Machine-learning estimates, not calculations

When Ca₄Sb₂O(001)/WO₃(001) is calculated with surrogate r²SCAN+rVV10, the work of interfacial separation is 0.62 J/m².
We ran surrogate r²SCAN+rVV10 on I4/mmm NbGa3(001) on Cmcm BaPdS2(010) (remark: this method failed a lab check: work of separation) and found that its work of interfacial separation is 0.94 J/m².
We ran surrogate r²SCAN+rVV10 on Pnma TiB(001) on R-3m SrSn2As2(0001) and found that its work of interfacial separation is 1.71 J/m².
We ran surrogate r²SCAN+rVV10 on Ti₃AlN(110)/Bi₂In₄S₉(001) (remark: this method failed a lab check: work of separation) and found that its work of interfacial separation is 3.39 J/m².
When LaCu₂(0001)/Ir₃Si(001) is calculated with surrogate r²SCAN+rVV10, the work of interfacial separation is 3.87 J/m².
We ran surrogate r²SCAN+rVV10 on NbAs₂(001)/Ge₂ON₂(010) (remark: this method failed a lab check: work of separation) and found that its work of interfacial separation is 2.75 J/m².
We ran surrogate r²SCAN+rVV10 on FePt(001)/hexagonal La(0001) and found that its work of interfacial separation is 3.55 J/m².
When Ir₃Si(110)/Bi₂GeO₅(100) is calculated with surrogate r²SCAN+rVV10 (remark: this method failed a lab check: work of separation), the work of interfacial separation is 2.82 J/m².
When CoSn₂(110)/TaRu(101) is calculated with surrogate r²SCAN+rVV10, the work of interfacial separation is 3.19 J/m².
When ZrGe(110)/IrSi(101) is calculated with surrogate r²SCAN+rVV10, the work of interfacial separation is 2.89 J/m².
We ran surrogate r²SCAN+rVV10 on V₃Si(111)/Au(111) and found that its work of interfacial separation is 3.5 J/m².
When Pt-terminated PtCoO₂(0001) (delafossite structure) with a K(110) overlayer is calculated with surrogate r²SCAN+rVV10 (remark: this method has passed no lab check, and failed one on pairs that react), the work of separation (WoS) is 1.79 J/m².
We ran surrogate r²SCAN+rVV10 on PtGe₂(110)/CaZrO₃(010) (remark: this method failed a lab check: work of separation) and found that its work of interfacial separation is 0.86 J/m².
We ran surrogate r²SCAN+rVV10 on Ba₃SnO(100)/SrHg(110) and found that its work of interfacial separation is 1.13 J/m².
We ran surrogate r²SCAN+rVV10 on Pm-3m AuZn(110) on R-3m TlBiTe2(0001) (remark: this method failed a lab check: work of separation) and found that its work of interfacial separation is 0.65 J/m².
When ThN(111)/CdTe(111)A is calculated with surrogate r²SCAN+rVV10 (remark: this method failed a lab check: work of separation), the work of interfacial separation is 1.63 J/m².
When Cu₁₅Si₄(100)/Ta₂Se(001) is calculated with surrogate r²SCAN+rVV10, the work of interfacial separation is 0.79 J/m².
We ran surrogate r²SCAN+rVV10 on CaTi₂O₄(010)/SrPd₅(112̄1) and found that its work of interfacial separation is 2.32 J/m².
We ran surrogate r²SCAN+rVV10 on P63/mmc Nb2AlC(0001) on R-3m RbLuO2(10-14) (remark: this method failed a lab check: work of separation) and found that its work of interfacial separation is 0.95 J/m².
We ran surrogate r²SCAN+rVV10 on I4/mmm Rb2CaH4(001) on P4mm PbTiO3(100) and found that its work of interfacial separation is 0.55 J/m².
We ran surrogate r²SCAN+rVV10 on Sc₃InN(100)/YP(100) and found that its work of interfacial separation is 1.51 J/m².
We ran surrogate r²SCAN+rVV10 on I4/mmm SrGa4(101) on I4/mcm CoSn2(100) and found that its work of interfacial separation is 1.55 J/m².
We ran surrogate r²SCAN+rVV10 on fcc Co(100)/NbP(103) and found that its work of interfacial separation is 3.72 J/m².
We ran surrogate r²SCAN+rVV10 on TaRu(111)/AuZn(110) and found that its work of interfacial separation is 3.58 J/m².
We ran surrogate r²SCAN+rVV10 on TiTc(100)/CuInS₂(110) (remark: this method failed a lab check: work of separation) and found that its work of interfacial separation is 2.68 J/m².
When Ca(111) on PbWO4(001) (scheelite structure) is calculated with surrogate r²SCAN+rVV10 (remark: this method failed a lab check: a work of adhesion's change between two substrates), the work of separation (WoS) is 1.48 J/m².
We ran surrogate r²SCAN+rVV10 on I41md NbAs(001) on Fm-3m Co2MnGa(100) and found that its work of interfacial separation is 4.49 J/m².
When SiO₂(0001) (quartz structure) with an Al(111) overlayer is calculated with surrogate r²SCAN+rVV10 (remark: this method failed a lab check: a work of adhesion's change between two substrates), the work of separation (WoS) is 0.25 J/m².
When Pmn21 Cu2MgSiS4(010) on P42/mnm GeO2(110) is calculated with surrogate r²SCAN+rVV10, the work of interfacial separation is 0.69 J/m².
We ran surrogate r²SCAN+rVV10 on Pd₂Si(0001)/MoSi₂(101) and found that its work of interfacial separation is 3.22 J/m².
When Pnma Ru2Si(001) on Fm-3m LaS(100) is calculated with surrogate r²SCAN+rVV10, the work of interfacial separation is 2.41 J/m².
We ran surrogate r²SCAN+rVV10 on Ti(0001)/ZrTe₃(001) and found that its work of interfacial separation is 2.2 J/m².